GaV2N [P4/nmm, tetragonal], (001) facet
functional: ML-r2SCAN
OH adsorption energy (r2SCAN): -0.64 eV

cubic CsCl (110)/chalcopyrite-type CuPN2 (100) heterojunction
functional: ML-r2SCAN+rVV10 with HSE06 band edges
VBO (CsCl relative to CuPN2): -1.72 eV

monoclinic Bi2Se3O10 (100)/trigonal Se (10-10) heterojunction
functional: ML-r2SCAN+rVV10 with HSE06 band edges
VBO (Bi2Se3O10 relative to Se): -3.11 eV

Ag2HfF6 [P-62m, hexagonal], Al-for-Hf substitution, in the growth that favours it most
functional: ML-r2SCAN with HSE06 band edges
remark: further charges may be stable
defect formation enthalpy with the Fermi energy at midgap: 0.90 eV

R-3m RbLaSe2(10-14) on Pnma CaTiO3(100), fit 2
functional: ML-r2SCAN+rVV10 with HSE06 band edges
VBO (RbLaSe2 relative to CaTiO3): 2.29 eV

GaN channel with an amorphous Hf0.8Al0.2O1.9 dielectric
functional: ML-r2SCAN with hybrid band edges
remark: a learned potential made the glass; this method failed a lab check
CBO (Hf0.8Al0.2O1.9 relative to GaN): 2.03 eV

a-GaGeAsSeS (atomic ratio Ga:Ge:As:Se:S = 7:4:18:23:48)
functional: ML-r2SCAN+D3
remark: a learned potential made the glass
ΔE_form: -0.13 eV atom⁻¹

amorphous Ta38La27N18W17 oxide
functional: ML-r2SCAN+rVV10
remark: a learned potential made the glass
per-atom formation energy: -2.92 eV atom⁻¹

amorphous La73Hf11Ga10Si6 oxide
functional: ML-r2SCAN
remark: a learned potential made the glass
static dielectric constant: 23.1

CuScS2 [P63mc, hexagonal]
functional: ML-r2SCAN
incompressibility: 90 GPa

MgAl3O [P4/mmm, tetragonal], (001) facet
functional: ML-r2SCAN
work function φ: 3.60 eV

LaGaSe2 [P21/m, monoclinic]
functional: ML-r2SCAN
G: 36.2 GPa

RuIn6 [Cmcm, orthorhombic], In_Ru + Ru_In antisite pair, charge: 0
functional: ML-r2SCAN
formation energy of a close antisite pair: 1.93 eV

ZrAu2Fe [I4/mmm], (111) surface
functional: ML-r2SCAN
work function φ: 4.28 eV

hexagonal NbN (10-12)/trigonal MgBe2N2 (10-11) interface
functional: ML-r2SCAN+rVV10
remark: this method failed a lab check
work of separation (WoS): 2.06 J m-2

Be(0001) on TiO2(110) (rutile structure)
functional: ML-r2SCAN+rVV10 with HSE06 band edges
electron injection barrier: 0.38 eV

Mg3Hf2O7 [Ccce, orthorhombic], (010) facet, from the bulk band edges
functional: ML-r2SCAN
VBM depth below vacuum: 6.59 eV

BL NbFeCl3
functional: ML-r2SCAN+rVV10
remark: this method failed a lab check
reversible work of separation per unit interface area: 0.223 J m-2

Os2FeAl [P-3m1, trigonal], (10-10) facet
functional: ML-r2SCAN
surface energy: 2.76 J m-2

monolayer PdSe2 on TaN(110)
functional: ML-r2SCAN+rVV10 with HSE06 band edges
remark: this method failed a lab check
electron injection barrier: 1.19 eV

BiCd deposited on amorphous HfSiO4
functional: ML-r2SCAN
remark: a learned potential made the glass
unrelaxed work of adhesion: 0.24 J m-2

CaNb4Se8 [C2/m]
functional: ML-r2SCAN
ωp: 1.81 eV

calcium molybdenum oxide [I41/a, tetragonal]
functional: ML-r2SCAN
high-frequency dielectric constant: 3.77

InAlP2 (001)/Ba interface
functional: ML-r2SCAN
interfacial energy: -1.87 J m-2

V4Fe4B3P [I4/mcm]
functional: ML-r2SCAN, quasi-harmonic to first order
αV/3 at 300 K (r2SCAN): 7.2 ppm/°C

Li2Pt [P6/mmm, hexagonal], (20-21) facet
functional: ML-r2SCAN
surface energy: 0.88 J m-2

a-Si–La–Sc–O–N (24.3 at.% Si, 9.4 at.% La, 5.5 at.% Sc, 40.1 at.% O and 20.7 at.% N)
functional: ML-r2SCAN
remark: a learned potential made the glass
estimated gap with tail states: 3.24 eV

Im-3m Fe(100) on Fmmm Cs2P3(111)
functional: ML-r2SCAN+rVV10
remark: this method failed a lab check
work of separation (WoS): 0.97 J m-2

BL GeLa2Se4
functional: ML-r2SCAN+rVV10
remark: this method failed a lab check
reversible work of separation per unit interface area: 0.320 J m-2

Ni2B on InAs(001)
functional: ML-r2SCAN with HSE06 band edges
remark: this method failed a lab check
electron injection barrier: -0.31 eV

YRh5SnP2 [P4/mmm, tetragonal]
functional: ML-r2SCAN
ωp: 3.29 eV

TaZr2C2 [C2/m]
functional: ML-PBEsol
ΔEf: -0.75 eV atom⁻¹